formula	symmetry	functional	spectral position of the reflectivity minimum [nm]
tetragonal barium rhodium antimonide BaRhSb	I4_1md	ML-r2SCAN+rVV10	553